Estimated by a model fitted to DFT

{"compound": "monoclinic ZrO2", "space_group": "P21/c", "system": "Ge_Zr-Si_Zr complex", "method": "ML-estimated HSE06", "remark": "shallow levels aren't counted", "transition level above valence band (+1/0) [eV]": 0.81}
{"compound": "zinc-blende GaAs", "system": "Mn on Ga's site next to S on As's site", "method": "ML-HSE06", "Fermi-level-dependent binding energy at the conduction band's bottom [eV]": 0.69}
{"compound": "bulk hexagonal BN", "system": "In_B-O_N pair", "method": "ML-predicted HSE06", "binding energy (positive if they attract) (In_B(0) + O_N(0) → In_B–O_N(0)) [eV]": 3.07}
{"compound": "HfZrO4", "space_group": "Pc", "system": "first-neighbour pair formed by the Cd-on-Zr substitution and one C atom in place of a host Hf atom, an ordered alloy", "method": "ML-predicted HSE06", "remark": "shallow levels aren't counted", "-1/-2 charge-state transition energy above the VBM [eV]": 1.46}
{"compound": "bixbyite In2O3", "system": "H atom at an interstitial site beside substitutional S on the O sublattice", "method": "estimated HSE06", "neutral-state association energy [eV]": 0.15}
{"compound": "beta-Ga2O3", "system": "interstitial H atom directly beside As substituting for O", "method": "ML-HSE06", "binding energy of the +4 complex [eV]": -0.79}
{"compound": "4H-SiC", "system": "C_Si-Ti_Si complex", "method": "estimated HSE06", "remark": "shallow levels aren't counted", "0/-1 thermodynamic level (from VBM) [eV]": 2.83}
{"compound": "alpha-SnO", "system": "Cu_i interstitial beside a C atom occupying a Sn site", "method": "estimated HSE06", "binding energy of the complex formed via C_Sn(0) + Cu_i(+1) → C_Sn–Cu_i(+1) [eV]": 0.79}
{"compound": "silicon", "system": "Sn on Si's site next to Sr on Si's site", "method": "ML-HSE06", "remark": "shallow levels aren't counted", "0/-1 level relative to the VBM [eV]": 1.02}
{"compound": "cubic ZnS", "system": "nearest-neighbour configuration of one Y atom in place of a host Zn atom and one Zn atom in an interstitial position", "method": "ML-predicted HSE06", "remark": "shallow levels aren't counted", "transition level above valence band (+1/-1) [eV]": 3.16}
{"compound": "hexagonal GeO2", "system": "F_O-In_Ge complex", "method": "ML-HSE06", "E_B (neutral) [eV]": 5.12}
{"compound": "alpha-Al2O3", "system": "complex of Sn on the Al site and Zn substituting for Al", "method": "ML-predicted HSE06", "remark": "shallow levels aren't counted", "transition level above valence band (+2/+1) [eV]": 0.15}
{"compound": "w-AlN", "system": "Ca at a site normally held by Al paired with one In atom in place of a host Al atom at nearest-neighbour distance", "method": "estimated HSE06", "binding energy for E_F pinned at the valence band's top [eV]": -0.02}
{"compound": "bulk 2H-WSe2", "system": "substitutional arsenic on the tungsten sublattice beside silver substituting for tungsten", "method": "ML-estimated HSE06", "binding energy (positive if they attract) (Fermi level at the conduction band's bottom) [eV]": -0.59}
{"compound": "baddeleyite-type HfO2", "system": "Mg_Hf-Re_Hf complex", "method": "ML-HSE06", "remark": "shallow levels aren't counted", "charge transition level (-2/-3) below the conduction band minimum [eV]": 0.41}
{"compound": "wurtzite BeO", "system": "interstitial Ta atoms [+5]", "method": "estimated r2SCAN", "diffusion barrier [eV]": 3.46}
{"compound": "zinc-blende GaSb", "system": "Si on interstitial sites in the +2 charge state", "method": "surrogate HSE06", "activation energy for migration [eV]": 1.03}
{"compound": "InGaZnO4", "space_group": "P2/m", "system": "first-neighbour pair formed by Zn occupying one Ga site and the Zn vacancy, an ordered alloy", "method": "ML-estimated HSE06", "binding energy of the complex formed via Zn_Ga(-1) + v_Zn(-1) → Zn_Ga–v_Zn(-2) [eV]": -0.14}
{"compound": "fcc Ni", "system": "C_Ni bound to a nearest-neighbour Ni vacancy", "method": "estimated r2SCAN", "migration barrier [eV]": 1.27}
{"compound": "CdTe", "space_group": "F-43m", "system": "migration of interstitial Au, zinc-blende, charge -1", "method": "ML-estimated r2SCAN", "migration barrier [eV]": 0.8}
{"compound": "diamond", "system": "Al occupying one C site adjacent to an extra O atom between lattice sites", "method": "ML-HSE06", "remark": "shallow levels aren't counted", "-1/-3 level below the conduction band minimum [eV]": 0.62}
{"compound": "zinc-blende SiGe", "system": "nearest-neighbor pair of interstitial iron and silver in place of one germanium atom, an ordered alloy", "method": "ML-estimated HSE06", "binding energy of the complex formed via Ag_Ge(0) + Fe_i(+1) → Ag_Ge–Fe_i(+1) [eV]": 0.71}
{"compound": "α-quartz SiO2", "space_group": "P3221", "system": "one O atom in an interstitial position next to Be substituting for Si", "method": "surrogate HSE06", "reaction energy gain for Be_Si(+1) + O_i(+1) → Be_Si–O_i(+2) [eV]": 2.66}
{"compound": "zinc-blende BAs", "system": "interstitial Cu atoms [-1]", "method": "ML-estimated r2SCAN", "migration barrier [eV]": 1.17}